# Surrogate-model predictions for possibly hypothetical materials

compound  symmetry  method  result
Na3Cu3Ge4Se2S8  Cmcm  ML-r2SCAN  distance to the next valence band of its spin 0.003 eV
calcium iron sulfide (CaFeS2)  Aem2  ML-r²SCAN+rVV10  Debye temperature of the mean phonon frequency 381 K